Estimates for ideal, clean interfaces

We ran ML-r2SCAN+rVV10 on KBr(001) with a Li(110) overlayer (remark: this method failed a lab check: a work of adhesion's change between two substrates) and found that its work of interfacial separation per unit area is 0.27 J m⁻².
When YRh2(110) [Fd-3m] on top of Hf3AlN(010) [Cmcm] is calculated with ML-r2SCAN+rVV10, the interface separation energy is 4.63 J m⁻².
We ran ML-r2SCAN+rVV10 on BAs(110) [F-43m] on top of Xe(100) [Fm-3m] and found that its interface separation energy is 0.17 J m⁻².
We ran ML-r2SCAN+rVV10 on YMg(110) [Pm-3m] on top of Cu(100) [Fm-3m] and found that its interface separation energy is 2.69 J m⁻².